Neural-network predictions for materials that may not exist:

ML-r2SCAN+rVV10 with HSE06 band edges gives SrCuAs(0001) (P63/mmc) with a Si(100) (Fd-3m) overlayer a valence offset (film less substrate) of -0.54 eV.
ML-r2SCAN+rVV10 with HSE06 band edges predicts that GaAs(111)B (F-43m) with a ZnGa2Se4(100) (I-4) overlayer has a valence offset (film less substrate) of -1.03 eV.
ML-r2SCAN+rVV10 with HSE06 band edges predicts that P42/mnm NiF2(110) on Fm-3m PbPo(110) has a valence offset (film less substrate) of -3.61 eV.
ML-r2SCAN+rVV10 with HSE06 band edges predicts that F-43m GaAs(100) on F-43m GaSb(110) has a valence offset (film less substrate) of -0.44 eV.
ML-r2SCAN+rVV10 with HSE06 band edges predicts that I41/amd ZrSiO4(110) on Pa-3 ZnSe2(110) has a valence offset (film less substrate) of -3.67 eV.
ML-r2SCAN+rVV10 with HSE06 band edges gives GaF3(10-14) (R-3c) with a BeO(10-10) (P63mc) overlayer a valence offset (film less substrate) of 2.74 eV.
ML-r2SCAN+rVV10 with HSE06 band edges gives Fd-3m Si(111) on Pm-3m SrTiO3(100) a valence offset (film less substrate) of 2.58 eV.
ML-r2SCAN+rVV10 with HSE06 band edges predicts that MoSe2(0001) (P63/mmc) with a MgF2(110) (P42/mnm) overlayer has a valence offset (film less substrate) of -6.06 eV.
ML-r2SCAN+rVV10 with HSE06 band edges gives SrZn2As2(10-11) (P-3m1) with a MoS2(0001) (R3m) overlayer a valence offset (film less substrate) of -1.20 eV.
ML-r2SCAN+rVV10 with HSE06 band edges gives Fddd BaAu2P4(001) on Pm-3m SrTiO3(110) a valence offset (film less substrate) of 2.74 eV.
ML-r2SCAN+rVV10 with HSE06 band edges gives RbDyO2(0001) (R-3m) with a CaCrO4(101) (I41/amd) overlayer (remark: 4f levels left out) a valence offset (film less substrate) of -2.25 eV.
ML-r2SCAN+rVV10 with HSE06 band edges gives CaZn2P2(0001) (P-3m1) with a RbNdS2(0001) (R-3m) overlayer (remark: 4f levels left out) a valence offset (film less substrate) of 0.87 eV.
ML-r2SCAN+rVV10 with HSE06 band edges gives R-3m MgCN2(01-12) on Pa-3 MgSe2(110) a valence offset (film less substrate) of -1.18 eV.
ML-r2SCAN+rVV10 with HSE06 band edges gives CuInS2(110) (I-42d) with an Al2O3(100) (C2/m) overlayer a valence offset (film less substrate) of -2.46 eV.
ML-r2SCAN+rVV10 with HSE06 band edges predicts that Nd2S3(101) (Pnma) with a CaAgP(10-10) (P-62m) overlayer (remark: 4f levels left out) has a valence offset (film less substrate) of 1.63 eV.
ML-r2SCAN+rVV10 with HSE06 band edges predicts that R-3m RbDyO2(10-14) on P-3m1 HfS2(0001) (remark: 4f levels left out) has a valence offset (film less substrate) of 0.74 eV.
ML-r2SCAN+rVV10 with HSE06 band edges gives Pnma Ba3GeO(010) on C2/c Nb2O5(111) a valence offset (film less substrate) of 3.75 eV.
ML-r2SCAN+rVV10 with HSE06 band edges predicts that Cs2SnCl6(100) (Fm-3m) with a Li3N(10-10) (P6/mmm) overlayer, fit 3 has a valence offset (film less substrate) of 3.12 eV.
ML-r2SCAN+rVV10 with HSE06 band edges predicts that Ga2O3(100) (C2/m) with a ZnS(110) (F-43m) overlayer has a valence offset (film less substrate) of 1.65 eV.
ML-r2SCAN+rVV10 with HSE06 band edges gives HfSe2(0001) (P-3m1) with a BiVO4(010) (C2/c) overlayer a valence offset (film less substrate) of -1.93 eV.
ML-r2SCAN+rVV10 with HSE06 band edges gives MgB4(101) (Pnma) with a MgI2(0001) (P-3m1) overlayer a valence offset (film less substrate) of -3.80 eV.
ML-r2SCAN+rVV10 with HSE06 band edges gives Rb2O(110) (Fm-3m) with a BaMg2P2(10-11) (P-3m1) overlayer, fit 2 a valence offset (film less substrate) of 0.93 eV.
ML-r2SCAN+rVV10 with HSE06 band edges gives SrAs(10-10) (P-62m) with a CdSe(110) (F-43m) overlayer a valence offset (film less substrate) of -1.27 eV.
ML-r2SCAN+rVV10 with HSE06 band edges predicts that HfS2(0001) (P-3m1) with a BAs(111)A (F-43m) overlayer has a valence offset (film less substrate) of 1.09 eV.
ML-r2SCAN+rVV10 with HSE06 band edges predicts that Zn2V2O7(021) (C2/m) with a Xe(100) (Fm-3m) overlayer has a valence offset (film less substrate) of 0.51 eV.
ML-r2SCAN+rVV10 with HSE06 band edges gives GeTe(11-20) (R3m) with a CdBr2(0001) (P63mc) [4H polytype] overlayer a valence offset (film less substrate) of -3.18 eV.
ML-r2SCAN+rVV10 with HSE06 band edges gives AlF3(0001) (R-3c) with a Pr2O3(0001) (P-3m1) overlayer (remark: 4f levels left out) a valence offset (film less substrate) of 4.89 eV.
ML-r2SCAN+rVV10 with HSE06 band edges gives ZnO(0001)A (P63mc) with a BeTe(111)B (F-43m) overlayer a valence offset (film less substrate) of 1.97 eV.
ML-r2SCAN+rVV10 with HSE06 band edges gives HfS2(0001) (P-3m1) with a SnSe2(0001) (P-3m1) overlayer a valence offset (film less substrate) of 0.39 eV.
ML-r2SCAN+rVV10 with HSE06 band edges predicts that Ca2ZnN2(001) (I4/mmm) with a ZrGeO4(001) (I41/a) overlayer has a valence offset (film less substrate) of -4.22 eV.
ML-r2SCAN+rVV10 with HSE06 band edges gives Ge(111) (Fd-3m) with a BaSrTi2O6(110) (I4mm) [perovskite (100)] overlayer a valence offset (film less substrate) of -2.94 eV.
ML-r2SCAN+rVV10 with HSE06 band edges gives R3c BiAlO3(11-20) on R-3m Bi2Te2S(0001) a valence offset (film less substrate) of -1.86 eV.